Learned estimates of DFT results for real and hypothetical materials.

[ML-DFT (r2SCAN)] Tm3O (R-3c): bulk modulus = 73 GPa
[ML-DFT (r2SCAN)] Ag1 As2 Se4 (Fd-3m): bulk modulus = 59 GPa
[ML-DFT (r2SCAN)] Cd3 Sn3 Y2 (Pmmm): bulk modulus = 64 GPa
[ML-r2SCAN+rVV10] ordered Cs1.2KRb0.8InAs2 (P-1): bulk modulus = 18.0 GPa
[ML-DFT (r2SCAN)] Ag4 As6 La3 Zn2 (P31m): bulk modulus = 72 GPa
[ML-DFT-PBEsol] C6 Hf9 Sb4 (P-3m1): bulk modulus = 110 GPa
[ML-DFT (r2SCAN)] Mo1 O4 Sb1 (Cmmm): bulk modulus = 208 GPa
[ML-DFT (r2SCAN)] Cu4 La3 Mg2 (Cm): bulk modulus = 51.4 GPa
[ML-DFT (r2SCAN)] Tb8Mg3CoGe8H4 (P-3m1): bulk modulus = 78 GPa
[ML-r2SCAN+rVV10] Ag1 Ba4 Rh1 Zn2 (P-6m2): bulk modulus = 17.2 GPa
[ML-r2SCAN+rVV10] Bi2 Sn6 Sr1 (C2/m): bulk modulus = 37.5 GPa
[ML-DFT (r2SCAN)] Y12Ta2MoOsO28 (P2): bulk modulus = 149 GPa